A fitted model's guesses for real and hypothetical materials (not calculations).

| crystal | symmetry | system | theory | remark | result |
|---|---|---|---|---|---|
| Sc3Cu7 intermetallic | No. 12 | - | ML-r²SCAN+rVV10 | - | shear modulus 36.3 GPa |
| Cmcm ZrSi2(021) on P63/mmc Zr2InN(0001) | - | - | ML-r²SCAN+rVV10 | this method failed a lab check | ideal work of separation (W_sep) 3.98 J m⁻² |
| YCuGa intermetallic | No. 189 | neutral missing Cu atom, copper-rich environment | ML-r2SCAN meta-GGA | - | formation energy 1.00 eV |
| WRuGe (tungsten ruthenium germanide) | No. 189 | - | ML-r2SCAN meta-GGA | - | intraband plasma frequency 3.19 eV |
| rhombohedral Ga7Te10(01-12) covered by hexagonal Be(0001) | - | - | ML-r²SCAN+rVV10 | this method failed a lab check | ideal work of separation (W_sep) 0.81 J m⁻² |
| Ag6FeSb (silver iron antimonide) | No. 25 | - | ML-r2SCAN meta-GGA | - | shear modulus 26.2 GPa |
| Zn2AsN3 | Cc | - | ML-HSE06 hybrid DFT | - | estimated band gap Eg 2.69 eV |
| PrP2 (praseodymium phosphide) | No. 14 | neutral missing P atom, phosphorus-rich environment | ML-r2SCAN meta-GGA | - | formation energy 1.71 eV |
| Mg3Cu2AgIn3 intermetallic | No. 189 | (11-21) face | ML-r2SCAN meta-GGA | - | surface energy γ 0.74 J m⁻² |
| MgCdO2 (magnesium cadmium oxide) | No. 8 | Li-for-Mg substitution | ML-r²SCAN with HSE06 band edges | further charges may be stable | (1−/0) thermodynamic transition level above the valence band edge 0.87 eV |
| rutile RuO2(101)/cubic PbSe(100) | - | - | ML-r²SCAN+rVV10 with HSE06 band edges | this method failed a lab check | Ec − EF at the interface 0.13 eV |
| ScTl7FeNi10Rh3 | No. 47 | - | ML-r2SCAN meta-GGA | - | estimated band gap Eg 0.00 eV |